# Values estimated by a neural network

AcYO3 (space group P2_1/c, no. 14) by ML-HSE06 → estimated electronic band gap 5.65 eV
CdBeTe2 (space group Pmn21) by ML-HSE06 → estimated electronic band gap 2.23 eV
Cr2IrRuO6 (space group C2/c, no. 15) by ML-HSE06 → estimated electronic band gap 1.93 eV
Ba2H2BrCl (space group P4mm, no. 99) by ML-HSE06 → estimated electronic band gap 4.42 eV
Ca5(AsS4)3(S2) (space group P6_3/m, no. 176) by ML-HSE06 → estimated electronic band gap 0.29 eV
Na2CoRh2(C2N4)6·4H2O (space group P-1, no. 2) by ML-HSE06 → estimated electronic band gap 2.74 eV
Er2PdO4 (space group Pbca, no. 61) by ML-HSE06 (remark: 4f levels left out) → estimated electronic band gap 2.36 eV
Cs3Na2CuTe3 (space group Cmme, no. 67) by ML-HSE06+D3 → estimated electronic band gap 2.56 eV
K2CuV4O12 (space group P21/c) by ML-HSE06 → estimated electronic band gap 3.62 eV
Cs2Cd2Po2Te (space group R-3, no. 148) by ML-HSE06 → estimated electronic band gap 1.53 eV
VSF (space group C2/m) by ML-HSE06+D3 → estimated electronic band gap 1.73 eV
Ni5(SeO3)4I2 (space group P-1) by ML-HSE06 → estimated electronic band gap 3.65 eV
NdVOMo2 (space group C2/m, no. 12) by ML-HSE06 (remark: 4f levels left out) → estimated electronic band gap 0.00 eV
Ca2BiSnO6 (space group R3, no. 146) by ML-HSE06 → estimated electronic band gap 0.88 eV
SrYGaGeO6 (space group Pc, no. 7) by ML-DD-r²SCANH with spin-orbit coupling → estimated electronic band gap 5.91 eV
Ba3FeTe4Br (space group R3m, no. 160) by ML-HSE06 → estimated electronic band gap 1.51 eV
LaC2NClO7 (space group I-4, no. 82) by ML-HSE06 → estimated electronic band gap 2.17 eV
ZnAl2SnO6 (space group P1, no. 1) by ML-HSE06 → estimated electronic band gap 4.40 eV
Sr2Sn (space group Pnma, no. 62) by ML-GW (G₀W₀@HSE06) → estimated electronic band gap 0.77 eV
RbCa8Sn9IO30 (space group P-1, no. 2) by ML-HSE06 → estimated electronic band gap 3.18 eV
CeMgI6 (space group P-31m, no. 162) by ML-HSE06 → estimated electronic band gap 1.60 eV
Sr3H5Cl (space group Cmcm, no. 63) by ML-HSE06 → estimated electronic band gap 3.43 eV
Na2Mg2AsSe6 (space group P4mm) by ML-HSE06 → estimated electronic band gap 0.00 eV
Na2K4Be2O5 (space group C2/m, no. 12) by ML-HSE06 → estimated electronic band gap 4.03 eV